Estimates from a network trained on simulations.

C2H5O2N [P21] was studied in ML-r2SCAN+rVV10, where its hole effective mass m$_{p}$* equals 6.6 m₀.
Ba2BiGaO5 [Pbcm] was studied in ML-r2SCAN+U, where its hole effective mass m$_{p}$* equals 4.5 m₀.
Within ML-r2SCAN+U, monoclinic BaMo$_{2}$O$_{14}$P$_{4}$ [C2/c] is found to have a hole effective mass m$_{p}$* of 9.6 m₀.
Tb2TiO5 [Pnma] was studied in ML-DFT-r2SCAN, where its hole effective mass m$_{p}$* equals 2.50 m₀.
Within ML-r2SCAN+U, orthorhombic CdInMoO$_{4}$ [Imma] is found to have a hole effective mass m$_{p}$* of 4.1 m₀.
Within ML-r2SCAN+rVV10, orthorhombic Br$_{4}$Ce$_{3}$LaO$_{4}$ [Amm2] is found to have a hole effective mass m$_{p}$* of 36 m₀.
monoclinic K$_{4}$MoO$_{6}$S$_{2}$W [C2/m] was studied in ML-DFT-r2SCAN, where its hole effective mass m$_{p}$* equals 7.0 m₀.
Within ML-r2SCAN+rVV10, orthorhombic Li(NH$_{3}$)CH$_{4}$ [Pnma] is found to have a hole effective mass m$_{p}$* of 5.0 m₀.
hexagonal AlAsBaO [P6$_{3}$mc] was studied in ML-r2SCAN+rVV10, averaged at 300 K, over all directions, where its direction-averaged hole mass equals 0.75 m₀.
Ti3Cs2Si4O14 [C2/c] was studied in ML-DFT-r2SCAN, where its hole effective mass m$_{p}$* equals 20.1 m₀.
Within ML-DFT-r2SCAN, RaVZn2Ge5N8O2 [Cmce] is found to have a hole effective mass m$_{p}$* of 9.8 m₀.
Within ML-r2SCAN+rVV10, orthorhombic Ag$_{2}$BaSe$_{3}$SiTe [Pnma] is found to have a hole effective mass m$_{p}$* of 0.48 m₀.
Within ML-r2SCAN+rVV10, C14H12Br2B5 [P-1] is found to have a hole effective mass m$_{p}$* of 4.5 m₀.
Within ML-r2SCAN+rVV10, monoclinic C$_{12}$H$_{20}$F$_{2}$GeN$_{2}$O$_{2}$ [C2/c] is found to have a hole effective mass m$_{p}$* of 9.4 m₀.
Within ML-r2SCAN+rVV10, triclinic NaH$_{14}$PbC$_{7}$O$_{10}$ [P$\bar{1}$] is found to have a hole effective mass m$_{p}$* of 6.7 m₀.
Within ML-r2SCAN+rVV10, Ti(IO3)2F2 [P21] is found to have a hole effective mass m$_{p}$* of 4.1 m₀.